monoclinic C₃Cr₂LaSc (Cm) / ML-r2SCAN / stiffness matrix element C33 229 GPa
orthorhombic CrPtV₄ (Cmmm) / ML-r2SCAN / stiffness matrix element C33 301 GPa
monoclinic samarium niobate (C2/c) / ML-r2SCAN / stiffness matrix element C33 259 GPa
Al3In2Te5Au5 (P42/mmc) / ML-r2SCAN / stiffness matrix element C33 81 GPa
orthorhombic Ag₂Rb₂Te₄Zr (C222) / ML-r2SCAN+rVV10 and r2SCAN / stiffness matrix element C33 39 GPa
LaCoSi2 (Cmcm) / ML-r2SCAN / stiffness matrix element C33 200 GPa
orthorhombic Ga₃In₂Pt (Pmm2) / ML-r2SCAN / stiffness matrix element C33 125 GPa
tetragonal Ba₆PdPt₆Rh (I4mm) / ML-r2SCAN / stiffness matrix element C33 97 GPa
tetragonal La₅Te₄Y (I4/m) / ML-r2SCAN+rVV10 / stiffness matrix element C33 141 GPa
trigonal CaMnO₆S (P312) / ML-r2SCAN+U and HSE06 / stiffness matrix element C33 155 GPa
Sc4RhGa3 (Pmm2) / ML-r2SCAN / stiffness matrix element C33 155 GPa
BaScRh4Ag2 (P-6m2) / ML-r2SCAN / stiffness matrix element C33 131 GPa